Formula & Symmetry & System & Theory & Remark & Result \\
\hline
β-Ga2O3–β-(AlxGa1−x)2O3 (x = 0.75) heterointerface on a (−201) β-Ga2O3 substrate & - & - & an ML model of a dielectric-dependent hybrid + SOC & this method failed a lab check & conduction band lineup (β-Al1.5Ga0.5O3 measured from β-Ga2O3) 1.21 eV \\
amorphous Mg54Al33Si13 oxide & - & - & an ML model of a learned potential & - & mass density 2.83 g/cm3 \\
Ca3Ni7Al2 & No. 166 & - & ML-r2SCAN & - & formation energy -0.30 eV atom⁻¹ \\
Al79P21 amorphous alloy & - & - & ML-r2SCAN+rVV10 & a learned potential made the glass & ΔE_form -0.14 eV atom⁻¹ \\
Sr7CaBe8Ge8 & Pnma & (012) surface & ML-r2SCAN & - & WF 3.23 eV \\
AlAs0.9375P0.0625/In0.1875Al0.8125As0.625P0.375 on Al0.0625Ga0.9375P(001) & - & - & ML-HSE06 + SOC & this method failed a lab check & valence band lineup (AlAs0.9375P0.0625 measured from In0.1875Al0.8125As0.625P0.375) 0.00 eV \\
Rb2SiS3 & P21/m & - & ML-r2SCAN+rVV10 & without LO-TO splitting & maximum zone-center phonon frequency (no LO-TO splitting) 597 cm^-1 \\
MgSO4 (magnesium sulfate) & No. 63 & Re on the Mg site & ML-HSE06 & further charges may be stable & ε(+/0) − Ev 4.07 eV \\
Fm-3m PbS(100) on Cmcm Sr3Sn2O7(100) & - & - & ML-r2SCAN+rVV10 with HSE06 band edges & - & valence band lineup (PbS measured from Sr3Sn2O7) 2.76 eV \\
SnScInTe3 & No. 11 & - & ML-r2SCAN+rVV10 & - & predicted energy gap 0.40 eV \\
two-layer ScOBr & - & - & ML-r2SCAN+rVV10 & this method failed a lab check & W_sep 0.213 J/m^2 \\
Ba2Na3CaBi3F18 & P1 & - & ML-r2SCAN & - & predicted energy gap 5.47 eV \\
Hf2Pd/GaN(0001) contact & - & - & ML-r2SCAN & - & energy per unit interface area -0.61 J/m^2 \\
amorphous 77.5SiO2·15.6Nb2O5·6.9CaO & - & - & ML-r2SCAN+rVV10 & a learned potential made the glass & elastic modulus (E) 59 GPa \\
Sc2LuTe & No. 194 & - & ML-r2SCAN+rVV10 & - & bulk modulus B 64 GPa \\
amorphous 80.2SiO2·19.8K2O & - & - & ML-r2SCAN & a learned potential made the glass & static relative permittivity 5.60 \\
Ba2MgCdN & No. 123 & - & ML-r2SCAN & - & rigidity modulus 21.8 GPa \\
LuPO4 (lutetium phosphate) & No. 141 & - & ML-HSE06 & - & ε(0) 8.5 \\
Ti2RhPt & Fm-3m & - & ML-r2SCAN & - & formation energy -0.80 eV atom⁻¹ \\
LuMg(100)/Si2N2O(110) stack & - & - & ML-r2SCAN+rVV10 with HSE06 band edges & this method failed a lab check & ΦBn 2.82 eV \\
Si2ReIr & No. 225 & - & ML-r2SCAN & - & rigidity modulus 108 GPa \\
La2Si2O7 (lanthanum disilicate) & No. 11 & - & ML-r2SCAN & - & me* 9.9 mₑ \\
Mn9Co8Al18As & No. 12 & - & ML-r2SCAN & - & bulk modulus B 121 GPa \\
Cu2SnO3 & No. 8 & - & ML-r2SCAN & - & average lattice thermal conductivity κL at 300 K without isotope scattering (Boltzmann transport equation, r2SCAN) 8.4 W/m-K \\
high-temperature La2WO6 & - & H in an interstitial position & ML-DD-RSH-CAM & further charges may be stable & ε(+/0) − Ev 4.32 eV \\
SrRh4B4 & Pn-3 & (111) surface & ML-r2SCAN & - & WF 3.35 eV \\
Al0.8125Ga0.1875As0.9375Sb0.0625–Al0.6875Ga0.3125As0.5625P0.4375 heterointerface on a (001) GaAs substrate & - & - & ML-HSE06 + SOC & this method failed a lab check & conduction band lineup (Al0.6875Ga0.3125As0.5625P0.4375 measured from Al0.8125Ga0.1875As0.9375Sb0.0625) -0.12 eV \\
Ba0.5Sr0.5Zr0.25Hf0.75O3–SrZrO3 heterointerface on a (001) KTaO3 substrate & - & - & an ML model of a dielectric-dependent hybrid + SOC & this method failed a lab check & valence band lineup (Ba0.5Sr0.5Zr0.25Hf0.75O3 measured from SrZrO3) 0.04 eV \\
TiAl(101)/MgMoO4(110) stack & - & - & ML-r2SCAN+rVV10 with HSE06 band edges & this method failed a lab check & ΦBn 0.79 eV \\
BaRa3Mn6Sb2O20 & No. 87 & - & ML-r2SCAN+U and HSE06 & - & ε(0) 16.6 \\
PdGa5/Si(111) contact, with H segregated at the interface & - & - & ML-r2SCAN & - & energy per unit interface area 0.47 J/m^2 \\
a-Al0.46Si0.45Sr0.09O0.948N0.488 & - & - & ML-r2SCAN & a learned potential made the glass & predicted bandgap with tail states 3.38 eV \\